crystal & space group & theory & estimated band gap [eV] \\
\hline
Na$_{2}$SrP$_{4}$O$_{12}$ & I$\bar{4}$ & ML-HSE06 & 7.7 \\
ordered GaSb$_{0.5}$As$_{0.5}$ & P$\bar{4}$m2 & ML-HSEsol & 0.6 \\
PbAl$_{4}$O$_{8}$ & C2/m & ML-HSE06 & 3.4 \\
Cs$_{4}$NaPb$_{2}$BiO$_{6}$ & P2$_{1}$ & ML-HSE06 & 3.1 \\
Mn$_{3}$O(PO$_{4}$)$_{3}$ & P2$_{1}$/m & ML-HSE06 & 1.7 \\
Hf2Sb3Te & Pnnm & ML-HSE06 & 0.0 \\
Tl$_{2}$Hg$_{2}$ZnS$_{4}$ & C2/c & ML-HSE06 & 2.0 \\
CoGe$_{6}$P & Fm$\bar{3}$m & ML-HSE06 & 0.0 \\
LaMn$_{7}$CuO$_{11}$ & C2/c & ML-HSE06 & 1.4 \\
ZnCrO$_{4}$ & Cmcm & ML-HSE06 & 3.4 \\
Cd$_{5}$In$_{2}$Sn$_{5}$O$_{18}$ & P2$_{1}$/m & ML-HSEsol & 2.4 \\
C$_{4}$H$_{7}$ClINSb$_{2}$ & Cc & ML-HSE06 & 3.1 \\
AgNbSeO6 & P-31c & ML-HSE06 & 1.6 \\
FrAc$_{2}$PTe$_{2}$ & P6$_{3}$/mmc & ML-HSE06 & 1.6 \\
Si$_{2}$RuSeO$_{6}$ & Fm$\bar{3}$ & ML-HSE06 & 1.9 \\
BaTaVO$_{6}$ & P3 & ML-HSE06 & 4.2 \\
Mn$_{3}$CrSe$_{6}$ & P1 & ML-HSE06 & 0.0 \\
K$_{3}$GeTe$_{3}$ & C2/c & ML-DD-RSH-CAM with spin-orbit coupling & 2.4 \\
Tl$_{3}$Nb$_{2}$Se$_{4}$ & R3m & ML-HSE06 & 0.0 \\
Sr23Y12Mg23H2 & Fm-3m & ML-HSE06 & 0.0 \\
Cu$_{5}$GaO$_{3}$S & Pca2$_{1}$ & ML-HSE06 & 1.2 \\
Tl2NpO2Cl4 & C2/m & ML-HSE06 & 3.1 \\
Rb2Li2US4 & C2/m & ML-HSE06 & 2.6 \\
GeSbS & P$\bar{1}$ & ML-HSE06 & 0.6 \\
MgRhAs & F$\bar{4}$3m & ML-HSE06 & 0.0 \\
KAg$_{3}$Se$_{2}$ & Fd$\bar{3}$m & ML-HSE06 & 1.7 \\
Mg$_{2}$HgCdTe$_{4}$ & I$\bar{4}$2m & ML-HSE06 & 1.9 \\
Ba$_{7}$Ca$_{16}$BeBr$_{24}$Cl$_{24}$ & Cm & ML-HSE06 & 5.8 \\
Ta2O5 & Fd-3m & ML-HSE06 & 4.8 \\
CdSbS2Cl & C2/m & ML-HSE06 & 2.4 \\
CdZn$_{2}$Te$_{3}$ & Imm2 & ML-HSE06 & 2.0 \\
Ti$_{2}$Mn$_{3}$Al & P6$_{3}$/mmc & ML-HSE06 & 0.0 \\